Surrogate-model predictions

[estimated HSE06] α-Al2O3 (R-3c), interstitial Li next to interstitial N (remark: shallow levels aren't counted): trap level Et − Ev (0/−2) = 7.89 eV
[ML-predicted HSE06] wurtzite zinc oxide (P6_3mc, hexagonal), Sr–Fe complex (Sr_Zn–Fe_i) (remark: shallow levels aren't counted): trap level Et − Ev (+3/+2) = 0.27 eV
[estimated HSE06] cubic yttrium oxide, Ge–Cu complex (Ge_Y–Cu_i) (remark: shallow levels aren't counted): trap level Et − Ev (−3/−4) = 5.64 eV
[ML-HSE06] beta-silicon nitride, Ta–O complex (Ta_Si–O_i) (remark: shallow levels aren't counted): trap level Et − Ev (+1/−1) = 1.64 eV
[surrogate HSE06] zircon-type hafnium silicate, Cd–Ti complex (Cd_Si–Ti_Si) (remark: shallow levels aren't counted): trap level Et − Ev (−1/−2) = 1.81 eV
[ML-predicted HSE06] HfZrO4 (Pc), Lu on Hf's site next to Ti on Hf's site, an ordered alloy (remark: shallow levels aren't counted): trap level Et − Ev (−2/−3) = 5.25 eV
[ML-estimated HSE06] monoclinic hafnium oxide (P2_1/c, monoclinic), La–F complex (La_Hf–F_i) (remark: shallow levels aren't counted): trap level Et − Ev (0/−2) = 1.69 eV
[estimated HSE06] hexagonal boron nitride, O–Mn complex (O_N–Mn_i) (remark: shallow levels aren't counted): trap level Et − Ev (+2/+1) = 1.87 eV
[estimated HSE06] monoclinic gallium oxide, P–Si complex (P_Ga–Si_Ga) (remark: shallow levels aren't counted): trap level Et − Ev (+3/+1) = 3.35 eV
[ML-estimated HSE06] diamond cubic Si (Fd-3m), interstitial C next to interstitial Co (remark: shallow levels aren't counted): acceptor ionization energy (0/−1) = 0.87 eV
[ML-predicted HSE06] ZrSiO4 (I41/amd), Sn on Zr's site next to interstitial Ni (remark: shallow levels aren't counted): trap level Et − Ev (0/−2) = 4.95 eV
[surrogate HSE06] 4H-SiC (P63mc), vanadium (V, which isn't a vacancy) on C's site next to interstitial Mn (remark: shallow levels aren't counted): trap level Et − Ev (+2/+1) = 1.33 eV
[surrogate HSE06] α-gallium nitride, P–Be complex (P_Ga–Be_i) (remark: shallow levels aren't counted): trap level Et − Ev (+4/+2) = 1.59 eV
[surrogate HSE06] carbon (Fd-3m, cubic), pair made of substitutional vanadium and the vacancy (remark: shallow levels aren't counted): acceptor ionization energy (0/−1) = 2.3 eV
[surrogate HSE06] α-quartz silica, Fe–Ga complex (Fe_Si–Ga_Si) (remark: shallow levels aren't counted): acceptor ionization energy (0/−1) = 2.08 eV
[estimated HSE06] zinc blende ZnS, Si–vacancy complex (Si_Zn–V_S) (remark: shallow levels aren't counted): trap level Et − Ev (+2/+1) = 1.76 eV
[ML-HSE06] 2H-aluminum nitride, Ba–Ni complex (Ba_Al–Ni_i) (remark: shallow levels aren't counted): trap level Et − Ev (+3/+2) = 0.05 eV
[ML-HSE06] monoclinic ZrO2 (P21/c), Ga on Zr's site next to W on Zr's site (remark: shallow levels aren't counted): trap level Et − Ev (−1/−2) = 4.96 eV
[ML-HSE06] InGaZnO4 (P2/m), Na on In's site next to W on In's site, an ordered alloy (remark: shallow levels aren't counted): trap level Et − Ev (+1/0) = 2.73 eV
[ML-predicted HSE06] 2H-molybdenum disulfide, Ga–Ge complex (Ga_Mo–Ge_Mo) (remark: shallow levels aren't counted): trap level Et − Ev (−2/−3) = 0.9 eV
[ML-predicted HSE06] ZB indium phosphide, Ga–Se complex (Ga_P–Se_P) (remark: shallow levels aren't counted): trap level Et − Ev (+1/0) = 0.6 eV
[ML-predicted HSE06] α-quartz germanium dioxide, Mg–P complex (Mg_Ge–P_Ge) (remark: shallow levels aren't counted): trap level Et − Ev (+2/+1) = 0.33 eV
[ML-predicted HSE06] diamond-cubic Ge (Fd-3m), Zn on Ge's site next to interstitial Fe (remark: shallow levels aren't counted): acceptor ionization energy (0/−1) = 0.21 eV
[estimated HSE06] zinc blende gallium arsenide, Te–K complex (Te_As–K_i) (remark: shallow levels aren't counted): trap level Et − Ev (+2/0) = 1.29 eV